Estimates, from a fitted model

For each compound: ML-estimated coefficient of thermal expansion [10⁻⁶/K]; ML-estimated Debye temperature [K]; ML-estimated melting point [K]; ML-estimated total thermal conductivity [W/(m K)]; ML-estimated enthalpy of formation [eV/at.]
Na₃NO₃: 32.4 367 719 2.01 -1.16
BaBiPO₅: 13.5 287 1408 1.52 -2.49
AsPt: 10.7 196 1155 19.8 -0.43
Rb₂Ga₂Co₂O₇: 13.1 316 1432 2.82 -1.79
TbCrSb₃: 13.5 221 1282 9.1 -0.57
Sn₅Pd₆: 14.1 237 1128 18.0 -0.58
Al₂SiS₅: 11.0 400 1272 3.05 -1.17
ordered In₀.₇₅Ga₀.₂₅AgTe₂: 7.6 163 1007 1.08 -0.30
CeSbO₅: 6.4 413 1621 5.6 -2.53
Yb₀.₀₂Lu₁.₉₈O₃: 7.8 388 2727 9.5 -3.92
Ti₃Si₀.₄Ge₀.₆C₂: 9.2 728 2456 32.0 -0.90
Ti(WO₄)₂: -8.1 336 1591 3.70 -2.46
Zr₂SeB: 8.2 408 2263 20.0 -1.25
Na2HgC4O4: 24.0 265 775 1.72 -0.98
HSi₂: 12.2 413 804 18.1 0.02
LaVBi₃: 15.0 139 1184 5.6 -0.53
Cu0.04Ti0.96ZrF6.5: 1.7 369 1373 2.68 -3.72
TmSb₂IO₄: 14.5 283 1313 1.48 -2.10
NaCd₃Ga₇Se₁₄: 9.7 212 1194 1.60 -0.78
LuLiO₂: 11.8 409 2225 6.0 -3.23
SrBe₀.₄Zn₁.₆P₂: 12.1 369 1611 3.12 -0.78
Ni₂₃Ge₆: 13.5 391 1369 23.0 -0.25
K₀.₉Na₀.₁AlSiO₄: 12.0 499 1551 2.52 -3.14
Eu₂Mg₄BiH₁₅: 17.4 356 836 3.15 -0.35